Estimated by a model fitted to DFT

Calculations on the B-on-Hf substitution as a nearest neighbour of a single Mo atom replacing Hf in monoclinic HfO2 with ML-predicted HSE06 yield a pair binding energy at total charge +1 of 1.07 eV.
Calculations on the H_C-N_C pair in 4H-SiC with surrogate HSE06 yield a binding energy at E_F = the conduction band's bottom of 1.23 eV.